Estimates for ideal, clean interfaces

1. Pnma SrCO3(001) with a P6/mmm NdGa2(10-11) overlayer: surrogate r2SCAN+rVV10 (remark: this method failed a lab check: work of separation) ideal work of separation 0.85 J m-2
2. I4/mmm KrF2(101) on P3221 SiO2(10-10): surrogate r2SCAN+rVV10 ideal work of separation 1.79 J m-2
3. Cmc2_1 Sr2Nb2O7(010) with a Pm-3m UO3(110) overlayer: surrogate r2SCAN+rVV10 ideal work of separation 0.8 J m-2
4. I4/mmm TiAl3(001) on Fd-3m TiW(111) [bcc (111)]: surrogate r2SCAN+rVV10 ideal work of separation 3.92 J m-2
5. Pn-3m Cu2O(110) with a P4/mmm TiAlN2(001) [rock salt (100)] overlayer: surrogate r2SCAN+rVV10 (remark: this method failed a lab check: work of separation) ideal work of separation 2.52 J m-2
6. Fm-3m DyH2(110) on Ima2 Ca2Al2O5(010): surrogate r2SCAN+rVV10 (remark: this method failed a lab check: work of separation) ideal work of separation 1.73 J m-2
7. R-3m Bi4Te3(10-14) with a Pnma GeS(100) overlayer: surrogate r2SCAN+rVV10 ideal work of separation 0.33 J m-2
8. I41md NbAs(001) on P4/nmm SnO(001): surrogate r2SCAN+rVV10 (remark: this method failed a lab check: work of separation) ideal work of separation 1.92 J m-2